ML-HSE06 with spin-orbit coupling where it matters, averaged at 300 K, over all directions predicts that orthorhombic BaMgOS (space group Cmcm) has an average effective mass of holes with the HSE06 hybrid functional of 1.0 mₑ. ML-DFT (r2SCAN) gives neutral V_O in rhombohedral MnSc3O6 (space group R-3) (O-rich) a formation enthalpy of 4.8 eV. ML-r2SCAN with HSE06 band edges predicts that TiZn2 on a Si(111) substrate, with interfacial Ba (remark: this method failed a lab check) has a Schottky barrier to the conduction band of 0.3 eV. ML-DFT (r2SCAN) gives O and I on each other's sites in rhombohedral K6OI4 (space group R-3c) (charge: 0) a formation energy of a close antisite pair of 2.0 eV.